A fitted model's guesses for known or invented materials.

We ran ML-r²SCAN with spin–orbit coupling on BaSrTa2O7 (space group #71) and found that its conduction spin splitting coefficient α is 0.0000 eV Å.

When CuSi2BiBAs3 (space group #82) is calculated with ML-r²SCAN+rVV10, the vibrational free energy (100 K) is 42.7 meV/atom.

We ran ML-DFT-r2SCAN on La2Al2Ga6O15 (space group #15) and found that its strongest infrared line's intensity is 1633 km/mol.

When a Cs2SnCl6(111)/cubic GeTe(111) heterostructure is calculated with ML-r²SCAN+rVV10 with HSE06 band edges, the conduction offset (film less substrate) is 0.11 eV.

We ran ML-r²SCAN+rVV10 on BeB4As2O12 (space group #47) and found that its zero point energy is 114 meV/atom.

We ran ML-r²SCAN+rVV10 with HSE06 band edges on a vacancy on the Se sublattice in SnGeSe2 (space group #160) (defect formation energy minimized over growth conditions) (remark: further charges may be stable) and found that its formation energy with Fermi level at valence band top (charge +2) is 1.67 eV.

We ran ML-r²SCAN+rVV10 on Ba8PtIn2 (space group #12) and found that its states at Fermi level is 0.78 per eV per atom.

When Ca2CoPtO6 (space group #164) is calculated with ML-DFT-HSE06, the predicted band gap with spin-orbit coupling is 1.88 eV.

When NaTcO4 (sodium pertechnetate) (space group #88) is calculated with ML-DFT-r2SCAN, the hole mass (along c) is 9.3 m_e.

We ran ML-DFT-r2SCAN on La8Au2Sc (space group #12) and found that its interband ε2 (2 eV) is 21.7.

We ran ML-r²SCAN with spin–orbit coupling on Ta3Ag2N3O15 (space group #11) and found that its r2SCAN gap with the coupling is 2.48 eV.

When Ge22Cs13AtO2 (space group #2) is calculated with ML-DFT-HSE06, the predicted least direct gap with spin-orbit coupling is 1.72 eV.